ML-DFT-r2SCAN predicts that Y2MgMoB2N2 (space group P-4m2) has a formation energy per atom including spin-orbit coupling of -1.03 eV per atom.

ML-r2SCAN+SOC gives C₁₆H₁₇TbO₅S (space group P1̄) a spin-splitting energy ΔE (VB) of 0.00 meV.